Throughout this document, values are a machine-learned model's estimates of what the named functional would produce, not calculations or measurements. Some random noise has been added.

The ML-r2SCAN+rVV10 result for the relaxed work of separation of the In(101)/CrB-type VB(111) junction incorporating Si at an areal density of 9.2 nm^-2 (remark: this method has passed no lab check, and failed one on pairs that react) is 1.1 J/m².
Our ML-r2SCAN estimate of the segregation energy for Au at an interstitial site placed at the PdSn3-on-Si(001) interface (remark: an idealized interface) is about -3.04 eV.
If ML-HSE06 is used for a single W interstitial bound to the vacancy-centred C2V cluster in germanium (remark: all defects neutral), the resulting interstitial trapping energy is 5.4 eV.
For the Sc(0001)/TaN-ended Ta2N(11-21) (ε-Fe2N structure) stack with 1.1e15 Al atoms per square centimetre between the layers (remark: not checked against measurements), the work of adhesion (energy per area to part the interface into relaxed surfaces, leaving the impurity where the energy is lower) at the ML-r2SCAN level of theory is about 3.4 J/m².
For the neutral-state binding energy for a pair of adjacent defects in Ge (Fd-3m) comprising the Pd_i defect and substitutional O on the Ge site, the ML-HSE06 value is 1.1 eV.
Evaluating the pair dissociation energy (energy needed to split the neutral pair into isolated neutral defects) for the 1NN complex of an empty La lattice site with the Se-on-O substitution in La2O3 with ML-HSE06 gives 0.7 eV.
Within ML-HSE06, the pair dissociation energy (energy needed to split the neutral pair into isolated neutral defects) for a defect pair in BAs with interstitial Li next to Ru at a site normally held by B comes to 0.6 eV.
The ML-r2SCAN number for the interfacial segregation energy of Sb occupying one Si site at the buried interface of amorphous Sn0.6Zn0.4O1.6-covered Si(001) (remark: an idealized interface; a learned potential made the glass) is -1.1 eV.
For the first-neighbour pair formed by the S_Ge substitutional defect and As occupying one Ge site in SiGe (F-43m), ML-HSE06 gives the neutral complex binding energy as about 0.6 eV.
In ML-HSE06, the vacancy-dopant cluster binding energy (amount by which the neutral cluster lies below all its isolated neutral parts) associated with the vacancy-dopant cluster SbZnV in Si (Fd-3m) is 3.5 eV.
When Hf at an interstitial site immediately neighbouring Te on the P sublattice in zinc-blende InP is treated with ML-HSE06, the binding energy (drop in energy from two distant neutral defects to one neutral pair) is -0.54 eV.
Using ML-HSE06, we find that the pairwise binding energy for the first-neighbour pair formed by a substitutional Ba atom and a single Na atom replacing Ge in Ge (Fd-3m) (remark: all defects neutral) is 2.7 eV.
